Estimated by a model fitted to DFT

| Compound | Method | Remark | Interfacial work of separation [J/m2] |
|---|---|---|---|
| CdBr2(0001) [P63mc] [4H polytype] covered by Sr2Nb5O9(001) [P4/mmm] | ML-estimated r2SCAN+rVV10 | this method failed a lab check: work of separation | 0.8 |
| BaSrTi2O6(110) [I4mm] [perovskite (100)] covered by AlInP2(001) [P-4m2] [zincblende (100)] | ML-estimated r2SCAN+rVV10 | - | 1.2 |
| KAuO2(001) [Pmmm] covered by PaN(111) [Fm-3m] | ML-estimated r2SCAN+rVV10 | this method failed a lab check: work of separation | 0.6 |
| Pm-3m YPd3(111) on I4/mcm Nb5Si3(101) | ML-estimated r2SCAN+rVV10 | - | 3.4 |
| R-3m CuInO2(01-12) on R-3m BaTiF6(11-20) | ML-estimated r2SCAN+rVV10 | - | 0.7 |
| R-3m RbHoO2(0001) on Fm-3m Rb2PtCl6(111) | ML-estimated r2SCAN+rVV10 | - | 0.5 |
| P63/mmc Sr(0001) on F-43m AlP(100) | ML-estimated r2SCAN+rVV10 | this method failed a lab check: work of separation | 2.1 |
| MoO2(100) [P42/mnm] covered by YSi2(101) [I41/amd] | ML-estimated r2SCAN+rVV10 | - | 2.2 |
| Ti3AlN(110) [Pm-3m] covered by LaRh2(100) [Fd-3m] | ML-estimated r2SCAN+rVV10 | - | 4.1 |
| Fm-3m KH(110) on Pnma SrY2O4(001) | ML-estimated r2SCAN+rVV10 | - | 0.7 |
| Hf(0001) coating on TaN-terminated Ta2N(−12−11) (ε-Fe2N type) | ML-estimated r2SCAN+rVV10 | this method has passed no lab check, and failed one on pairs that react | 4.5 |
| Ta5Si3(211) [I4/mcm] covered by SiTe2(0001) [P-3m1] | ML-estimated r2SCAN+rVV10 | - | 2.6 |
| Na(110) on NaF(001) (rock salt structure) | ML-estimated r2SCAN+rVV10 | this method failed a lab check: a work of adhesion's change between two substrates | 0.2 |
| P63/mmc Pm(0001) on Pnma K2SO4(100) | ML-estimated r2SCAN+rVV10 | this method failed a lab check: work of separation | 0.6 |
| Ir(001) coating on TiSi2(111) (C49 structure) | ML-estimated r2SCAN+rVV10 | this method has passed no lab check, and failed one on pairs that react | 4.7 |
| Zr2Si(001) [I4/mcm] covered by ZrW2(111) [Fd-3m] | ML-estimated r2SCAN+rVV10 | - | 4.7 |
| YRh2(110) [Fd-3m] covered by Ti(10-11) [P63/mmc] | ML-estimated r2SCAN+rVV10 | - | 4.8 |
| P-3m1 Pd3P2S8(0001) on P-3m1 Er2O2Se(0001) | ML-estimated r2SCAN+rVV10 | - | 0.2 |
| YCuO2(11-20) [P63/mmc] covered by MgPd(110) [Pm-3m] | ML-estimated r2SCAN+rVV10 | this method failed a lab check: work of separation | 1.2 |
| CsBr(110) [Pm-3m] covered by NbN(100) [Fm-3m] | ML-estimated r2SCAN+rVV10 | this method failed a lab check: work of separation | 0.5 |
| KAuO2(001) [Pmmm] covered by PbS(111) [Fm-3m] | ML-estimated r2SCAN+rVV10 | - | 0.3 |
| Ni(001) coating on SrVO3(110) (cubic perovskite type) | ML-estimated r2SCAN+rVV10 | this method has passed no lab check, and failed one on pairs that react | 1.8 |
| Rh(111) coating on PbF2(111) (fluorite type) | ML-estimated r2SCAN+rVV10 | this method failed a lab check: a work of adhesion's change between two substrates | 0.9 |
| SrNiF6(11-20) [R-3m] covered by Mg3Sb2(0001) [P-3m1] | ML-estimated r2SCAN+rVV10 | - | 4 |
| HfW2(111) [Fd-3m] covered by TaIr3(100) [Pm-3m] | ML-estimated r2SCAN+rVV10 | - | 6.5 |
| AlNbO4(20-1) [C2/m] covered by Ir(100) [Fm-3m] | ML-estimated r2SCAN+rVV10 | this method failed a lab check: work of separation | 1 |
| P6/mmm ScB2(0001) on Pm-3m LiTl(110) | ML-estimated r2SCAN+rVV10 | - | 2.7 |
| P6/mmm ThNi2(10-10) on P6/mmm NbAu2(11-20) | ML-estimated r2SCAN+rVV10 | - | 3.7 |
| HfRu(110) [Pm-3m] covered by Ir(100) [Fm-3m] | ML-estimated r2SCAN+rVV10 | - | 6.1 |
| Zr(10-10) [P63/mmc] covered by VB2(10-11) [P6/mmm] | ML-estimated r2SCAN+rVV10 | - | 4.3 |
| Ni(111) coating on Mo-terminated SrMoO3(001) (cubic perovskite type) | ML-estimated r2SCAN+rVV10 | this method has passed no lab check, and failed one on pairs that react | 2.5 |
| Ta(111) [Im-3m] covered by CoPt(100) [P4/mmm] | ML-estimated r2SCAN+rVV10 | - | 5.2 |